Machine-learning estimates, not calculations

surrogate r2SCAN+rVV10 predicts that arsenic(0001) on calcium fluoride (111) (remark: this method failed a lab check: work of separation) has a work of separation of 0.35 J/m².

surrogate r2SCAN+rVV10 gives sodium nitrate (0001) on sodium phosphide (0001) a work of separation of 0.54 J/m².

surrogate r2SCAN+rVV10 predicts that monoclinic molybdenum dioxide (10-1) on trinickel silicide (110) has a work of separation of 2.27 J/m².

surrogate r2SCAN+rVV10 gives osmium(10-11) on tantalum(110) a work of separation of 6.84 J/m².

surrogate r2SCAN+rVV10 predicts that cadmium(0001) bonded to cadmium fluoride (110) (fluorite type) (remark: this method failed a lab check: a work of adhesion's change between two substrates) has a work of separation of 0.72 J/m².

surrogate r2SCAN+rVV10 gives palladium ditelluride (0001) on chromium monoboride (010) a work of separation of 2.49 J/m².

surrogate r2SCAN+rVV10 gives SrAg5(0001) on zirconium carbide (100) a work of separation of 1.51 J/m².

surrogate r2SCAN+rVV10 gives Fm-3m TiC(100) on Pnma Ir2Si(100) a work of separation of 3.56 J/m².